Machine-learning estimates, not calculations

Task: estimate the surrogate r2SCAN+rVV10 result for CaO (100) [Fm-3m] deposited on ScNbO₄ (11-1) [P2/c].
Answer: work of interfacial separation 0.8 J/m²

Task: estimate the surrogate r2SCAN+rVV10 result for FeNi₃ (110) [Pm-3m] deposited on LiZn (110) [Fd-3m].
Answer: work of interfacial separation 3.2 J/m²